crystal; functional; remark; estimated Tauc band gap [eV]
amorphous Si62Al38 oxynitride with 57% N; ML-r2SCAN with HSE06's shift; "a learned potential made the glass; this method failed a lab check"; 5.00
melt-quenched amorphous tellurium germanium oxide (Ge/(Te+Ge) = 0.25); ML-r2SCAN with HSE06's shift; "a learned potential made the glass; this method failed a lab check"; 3.72
melt-quenched amorphous Ti-Al-O-N (cation ratio Ti:Al = 60:40, N/(N+O) = 0.35); ML-r2SCAN with HSE06's shift; "a learned potential made the glass; this method failed a lab check"; 3.31
a-Zr–Ga–Ge (65 at.% Zr, 9 at.% Ga and 26 at.% Ge); ML-r2SCAN with HSE06's shift; "a learned potential made the glass; this method failed a lab check"; 2.76
melt-quenched amorphous silicon zirconium oxide (Zr/(Si+Zr) = 0.05); ML-r2SCAN with HSE06's shift; "a learned potential made the glass; this method failed a lab check"; 6.50
amorphous Si39Hf37Nb24 oxynitride with 89% N; ML-r2SCAN with HSE06's shift; "a learned potential made the glass; this method failed a lab check"; 2.95
amorphous C23Sb7Te70; ML-r2SCAN with HSE06's shift; "a learned potential made the glass; this method failed a lab check"; 0.84
melt-quenched amorphous Ca₀.₆₇Ta₀.₂₅Ti₀.₀₈Ox; ML-r2SCAN with HSE06's shift; "a learned potential made the glass; this method failed a lab check"; 4.90